Machine-learning estimates for materials that may not exist (not first-principles results)

The (011) surface of ZrPtGa (Pnma) was studied in an ML model of the study of adsorption in HSE06 (starting from r2SCAN's structures), where its adsorption energy E$_{ads}$ of N at the HSE06 level equals -1.5 eV. Ti$_{2}$Al$_{6}$Cr$_{4}$B$_{23}$ (P6$_{3}$/mmc) was studied in ML-r2SCAN, where its Drude plasma energy ħΩ_p equals 2.5 eV.